orthorhombic Nb13Au3 in Amm2, orthorhombic | ML-r2SCAN meta-GGA | free-carrier plasma frequency: 3.95 eV
orthorhombic IrRh6Al5 (010) surface in Cmmm, orthorhombic | ML-RPBE | RPBE ΔE_ads(*S): -1.22 eV
PtSi on diamond(110) | ML-r2SCAN meta-GGA | interface energy E_int: 3.90 J m-2
tetragonal MgY2 in I4/mmm, tetragonal | ML-r2SCAN meta-GGA | G-modulus: 23.7 GPa
orthorhombic OPt5 (131) surface in Cmmm, orthorhombic | an ML model of the study of adsorption in HSE06+D4 (starting from r2SCAN's structures) | OH adsorption energy (HSE06+D4): 0.51 eV
monoclinic SmCrOSe2 in C2/m, monoclinic | ML-r2SCAN meta-GGA | compression modulus: 103 GPa
tetragonal Sr3PbO5 in P4/ncc, tetragonal, V(O)^{0}, oxygen-rich environment | ML-r2SCAN+rVV10 | E_f: 1.75 eV
orthorhombic MgCa2Se3 in Imm2, orthorhombic, Ca(Se) | ML-r2SCAN+rVV10 with HSE06 band edges (remark: further charges may be stable) | (+1/0) CTL above the VBM: 2.67 eV